Estimated by a model fitted to DFT

formula	functional	remark	result
tetragonal CrO2(100) grown on hexagonal TiSe(10-10)	surrogate r2SCAN+rVV10	-	interface separation energy 2.24 J/m^2
trigonal Ta2C(10-10) grown on cubic Mo3Al2C(100)	surrogate r2SCAN+rVV10	-	interface separation energy 5.81 J/m^2
orthorhombic BaZnOS(010) grown on orthorhombic Sr3As4(110)	surrogate r2SCAN+rVV10	-	interface separation energy 0.58 J/m^2
cubic AuZn(110) grown on cubic SrSe(100)	surrogate r2SCAN+rVV10	this method failed a lab check: work of separation	interface separation energy 0.8 J/m^2
film of Pb(111) on W5Si3(101) (W5Si3 structure)	surrogate r2SCAN+rVV10	this method has passed no lab check, and failed one on pairs that react	work of interfacial separation per unit area 1.82 J/m^2
P63/mmc Hf(10-11) on P63/mmc Ta2GaC(0001)	surrogate r2SCAN+rVV10	-	interface separation energy 4.54 J/m^2
cubic Au(110) grown on cubic LiZnP(110)	surrogate r2SCAN+rVV10	this method failed a lab check: work of separation	interface separation energy 1.71 J/m^2
cubic Ca4Al6O13(100) grown on orthorhombic ThS2(100)	surrogate r2SCAN+rVV10	-	interface separation energy 0.93 J/m^2
orthorhombic Ca3Ti2O7(110) grown on orthorhombic MgSiN2(010)	surrogate r2SCAN+rVV10	-	interface separation energy 2.09 J/m^2
Ir(001) on TiO2(001) (anatase structure)	surrogate r2SCAN+rVV10	this method failed a lab check: a work of adhesion's change between two substrates	work of interfacial separation per unit area 1.77 J/m^2
P63mc MoN(10-10) on R-3m Ba2NF(10-14)	surrogate r2SCAN+rVV10	this method failed a lab check: work of separation	interface separation energy 1.98 J/m^2
hexagonal YSi2(10-11) grown on hexagonal Hf5Ge3(0001)	surrogate r2SCAN+rVV10	-	interface separation energy 2.79 J/m^2
Pnma Cr3C2(001) on Pnma NiSi(001)	surrogate r2SCAN+rVV10	-	interface separation energy 3.86 J/m^2
hexagonal V2AlC(0001) grown on monoclinic As2Se3(010)	surrogate r2SCAN+rVV10	this method failed a lab check: work of separation	interface separation energy 3.29 J/m^2
tetragonal In(110) grown on hexagonal Re(10-10)	surrogate r2SCAN+rVV10	-	interface separation energy 2.83 J/m^2
F-43m ZnTe(111)B on F-43m CuI(111)A	surrogate r2SCAN+rVV10	-	interface separation energy 0.71 J/m^2
orthorhombic YGe(111) grown on cubic HoN(100)	surrogate r2SCAN+rVV10	this method failed a lab check: work of separation	interface separation energy 1.34 J/m^2
hexagonal Tm(0001) grown on cubic Rb2TeCl6(111)	surrogate r2SCAN+rVV10	this method failed a lab check: work of separation	interface separation energy 2.18 J/m^2
Re(0001) on Sr-ended SrMoO3(001) (cubic perovskite structure)	surrogate r2SCAN+rVV10	this method has passed no lab check, and failed one on pairs that react	work of interfacial separation per unit area 1.33 J/m^2
orthorhombic TaNi3(010) grown on cubic Pd16S7(110)	surrogate r2SCAN+rVV10	-	interface separation energy 4.12 J/m^2
orthorhombic Ni2Si(001) grown on orthorhombic Sr3SiO(100)	surrogate r2SCAN+rVV10	this method failed a lab check: work of separation	interface separation energy 1.9 J/m^2
orthorhombic AuSn4(010) grown on hexagonal Hf2S(10-12)	surrogate r2SCAN+rVV10	-	interface separation energy 2.58 J/m^2
cubic Mg2Si(110) grown on cubic MgRh2O4(110)	surrogate r2SCAN+rVV10	-	interface separation energy 3.71 J/m^2
cubic SrTl(100) grown on cubic TbHg(100)	surrogate r2SCAN+rVV10	-	interface separation energy 2.17 J/m^2
hexagonal NbGe2(0001) grown on hexagonal Ti3Al(0001)	surrogate r2SCAN+rVV10	-	interface separation energy 4.44 J/m^2
Fm-3m Pb(100) on Pnma Sb2S3(101)	surrogate r2SCAN+rVV10	this method failed a lab check: work of separation	interface separation energy 0.45 J/m^2
I-4 Cu2ZnGeTe4(001) on Fm-3m KCl(100)	surrogate r2SCAN+rVV10	-	interface separation energy 0.32 J/m^2
hexagonal Dy(10-10) grown on hexagonal Ti2GaN(10-11)	surrogate r2SCAN+rVV10	-	interface separation energy 2.71 J/m^2
tetragonal TiAlN2(001) [rock salt (100)] grown on hexagonal VB2(10-12)	surrogate r2SCAN+rVV10	-	interface separation energy 4.16 J/m^2
Fm-3m ThGe(100) on Pnma NiGe(011)	surrogate r2SCAN+rVV10	-	interface separation energy 1.93 J/m^2
tetragonal RuO2(110) grown on cubic SrS(100)	surrogate r2SCAN+rVV10	this method failed a lab check: work of separation	interface separation energy 0.93 J/m^2
orthorhombic CaAg(010) grown on trigonal CaCd2Sb2(01-11)	surrogate r2SCAN+rVV10	this method failed a lab check: work of separation	interface separation energy 1.33 J/m^2